Output of a DFT surrogate for possibly hypothetical materials

We ran ML-r²SCAN+U on LaCo2AlO5 (P63/m, hexagonal) and found that its bulk modulus is 136 GPa.
We ran ML-r²SCAN+rVV10 on Cs2GeSbPdPt (P-1) and found that its bulk modulus is 24.0 GPa.
When Mg13TlPt2Au4 (P63/mmc, hexagonal) is calculated with ML-r²SCAN, the bulk modulus is 69 GPa.
When TaCo3Zn2 (Cmmm) is calculated with ML-r²SCAN, the bulk modulus is 170 GPa.